{"compound": "Al4 Ge1 S4", "space_group": "#205", "system": "substitutional Co impurity at the Ge site, under the most favorable growth conditions for the defect", "method": "ML-r2SCAN+rVV10 with HSE06 band edges", "remark": "further charges may be stable", "defect formation energy at mid-gap [eV]": 2.5}
{"compound": "O3 Se1 Sr1", "space_group": "#11", "system": "substitutional In impurity at the Sr site, under the most favorable growth conditions for the defect", "method": "ML-r2SCAN with HSE06 band edges", "remark": "further charges may be stable", "defect formation energy at mid-gap [eV]": 1.5}
{"compound": "Ca1 O4 S1", "space_group": "#63", "system": "substitutional B impurity at the O site, under the most favorable growth conditions for the defect", "method": "ML-r2SCAN with HSE06 band edges", "remark": "further charges may be stable", "defect formation energy at mid-gap [eV]": 5.4}
{"compound": "MgCd2ZnS4", "space_group": "I-4", "system": "Tl on Mg's site", "method": "an ML model of the study of a defect (r2SCAN+rVV10, against HSE06's band edges, with one trapped carrier's self-interaction removed)", "remark": "further charges may be stable", "defect formation energy at mid-gap under the most favorable growth conditions [eV]": 0.3}
{"compound": "Ag2Se", "space_group": "P21/c", "system": "F on Se's site, in the growth that favours it most", "method": "ML-r2SCAN with HSE06 band edges", "remark": "further charges may be stable", "defect formation energy at mid-gap [eV]": 1.1}
{"compound": "Cs1 F1", "space_group": "#221", "system": "substitutional Mg impurity at the Cs site, under the most favorable growth conditions for the defect", "method": "ML-r2SCAN with HSE06 band edges", "remark": "further charges may be stable", "defect formation energy at mid-gap [eV]": 0.4}
{"compound": "Cu2 Se3 Ti1", "space_group": "#12", "system": "substitutional N impurity at the Se site, under the most favorable growth conditions for the defect", "method": "ML-r2SCAN with HSE06 band edges", "remark": "further charges may be stable", "defect formation energy at mid-gap [eV]": 1.6}
{"compound": "Al4 C1 O4", "space_group": "#36", "system": "substitutional Fe impurity at the Al site, under the most favorable growth conditions for the defect", "method": "ML-r2SCAN with HSE06 band edges", "remark": "further charges may be stable", "defect formation energy at mid-gap [eV]": 2.9}